Values estimated by a neural network for known or invented materials (not first-principles results)

Calculations on the SrHfO₃(001) (orthorhombic perovskite type)/Ca(111) interface with ML-r2SCAN+rVV10 with HSE06 band edges yield a Schottky barrier Φ_n of 0.82 eV.
Calculations on the Li-terminated LiAlO₂(101) (γ-LiAlO2 type)/Ce(001) interface with ML-r2SCAN+rVV10 with HSE06 band edges yield a Schottky barrier Φ_n of 1.25 eV.
Calculations on the C(110) (diamond structure)/Mo(110) interface with ML-r2SCAN+rVV10 with HSE06 band edges yield a Schottky barrier Φ_n of 4.14 eV.
Calculations on the BaO(001) (rock salt type)/Sn(100) interface with ML-r2SCAN+rVV10 with HSE06 band edges yield a Schottky barrier Φ_n of 0.98 eV.